Surrogate-model predictions.

When Co₂₁Mg₁₄F₁₅ (P2₁/m) is calculated with ML-r2SCAN meta-GGA, the shear modulus is 50 GPa.